Estimates for ideal, clean interfaces

F-43m GaP(100) on P63/mmc CuScO2(11-20) was studied in ML-predicted r²SCAN+rVV10, where its interface separation energy equals 1.1 J/m².